# Output of a DFT surrogate for real and hypothetical materials (not first-principles results)

ML-DFT-r2SCAN run on Ni (nickel), dilute-limit Zr incorporation finished: heat of solution from its element = -0.62 eV
ML-DFT-r2SCAN run on tetragonal Rh3Al2Sn (103) surface (No. 123) finished: work function = 4.80 eV
ML-DFT-r2SCAN run on trigonal Ba7SrPt8Te8O48 (10-10) surface (No. 149) finished: ionization potential = 5.17 eV
ML-DFT-r2SCAN run on Ti2CrSi6 (P6222) finished: energy of formation = -0.42 eV per atom